{"compound": "Rb3VO2Te2", "space_group": "Fmm2", "method": "ML-r2SCAN+rVV10", "mean electron mass [m_e]": 2.21}
{"compound": "MgB2Se4", "space_group": "R-3m", "method": "ML-r2SCAN+rVV10", "mean electron mass [m_e]": 0.41}
{"compound": "CdZr(AsS4)2", "space_group": "C2/m", "method": "ML-r2SCAN+rVV10, without spin-orbit coupling, over all directions", "mean electron mass [m_e]": 0.74}
{"compound": "Ca4As10Pd", "space_group": "Pca2_1", "method": "ML-r2SCAN meta-GGA", "mean electron mass [m_e]": 0.40}
{"compound": "Gd7Y3Mo12RuO54", "space_group": "Fmm2", "method": "ML-r2SCAN meta-GGA", "mean electron mass [m_e]": 9.3}
{"compound": "Sr2Tb2Cu2Ti2O11", "space_group": "P4/mmm", "method": "ML-r2SCAN meta-GGA", "mean electron mass [m_e]": 1.01}
{"compound": "Tl2SiO5", "space_group": "C2/c", "method": "ML-r2SCAN meta-GGA", "mean electron mass [m_e]": 0.260}
{"compound": "Mg5NbN5", "space_group": "C2/m", "method": "ML-r2SCAN meta-GGA", "mean electron mass [m_e]": 0.42}
{"compound": "Li(NH3)B3H8", "space_group": "Cc", "method": "ML-r2SCAN meta-GGA", "mean electron mass [m_e]": 1.58}
{"compound": "Rb3Bi2I6Br3", "space_group": "P-3m1", "method": "ML-r2SCAN+rVV10", "mean electron mass [m_e]": 0.39}
{"compound": "Sc2Sn2Se3S2", "space_group": "P2_1", "method": "ML-r2SCAN meta-GGA", "mean electron mass [m_e]": 0.76}
{"compound": "Na4LiAt5", "space_group": "R-3m", "method": "ML-r2SCAN+rVV10", "mean electron mass [m_e]": 0.225}
{"compound": "KLi3Te2", "space_group": "C2/m", "method": "ML-r2SCAN+rVV10", "mean electron mass [m_e]": 0.40}
{"compound": "GaNb(PO4)2(SO4)", "space_group": "Cc", "method": "ML-r2SCAN meta-GGA", "mean electron mass [m_e]": 4.6}
{"compound": "copper magnesium tin sulfide (Cu2MgSnS4)", "space_group": "C2", "method": "ML-r2SCAN meta-GGA", "mean electron mass [m_e]": 0.182}
{"compound": "Ca3Cr2FeMo3O12", "space_group": "Pmmn", "method": "ML-r2SCAN+U", "mean electron mass [m_e]": 4.8}
{"compound": "FrLi3I4", "space_group": "Cmcm", "method": "ML-r2SCAN meta-GGA", "mean electron mass [m_e]": 0.36}
{"compound": "K2HoF5", "space_group": "Pnma", "method": "ML-r2SCAN meta-GGA", "mean electron mass [m_e]": 0.57}
{"compound": "K8ScIn7O16", "space_group": "R3c", "method": "ML-r2SCAN+rVV10", "mean electron mass [m_e]": 0.39}
{"compound": "Ge24H22Na2O12P4", "space_group": "P-1", "method": "ML-r2SCAN+rVV10", "mean electron mass [m_e]": 1.22}
{"compound": "Ga2SeS", "space_group": "P-3m1", "method": "ML-r2SCAN+rVV10", "mean electron mass [m_e]": 0.47}
{"compound": "Cd2ZrF8·6H2O", "space_group": "C2/c", "method": "ML-r2SCAN+rVV10", "mean electron mass [m_e]": 0.63}
{"compound": "ScGa2TiO6", "space_group": "C2/c", "method": "ML-r2SCAN+U", "mean electron mass [m_e]": 2.9}
{"compound": "K3TlCe2Se6", "space_group": "C2/m", "method": "ML-r2SCAN+rVV10", "mean electron mass [m_e]": 38}